Calculated results with some random noise added

Formula & Symmetry & Case & Functional & E_B (neutral) [eV] \\
\hline
monoclinic HfO2 & P21/c & substitutional Ta on the Hf site directly beside the H interstitial & approximate HSE06 & 2.09 \\